ML-r2SCAN+rVV10 with HSE06 band edges predicts that the AgAlSe2(101)/TeO3(01-12) heterojunction has a valence offset (film less substrate) of 2.55 eV. ML-r2SCAN+rVV10 with HSE06 band edges gives the AlGaN2(100) [wurtzite (11-20)]/ferroelectric orthorhombic HfO2(110) heterojunction a valence offset (film less substrate) of 1.61 eV. ML-r2SCAN+rVV10 with HSE06 band edges gives the HfO2(010) (Pbca)/GaSb(110) heterojunction a valence offset (film less substrate) of -4.30 eV. ML-r2SCAN+rVV10 with HSE06 band edges predicts that P-4m2 Si3Ge(112) [diamond structure (110)] on Pnma CuSbS2(001), fit 2 has a valence offset (film less substrate) of 0.65 eV.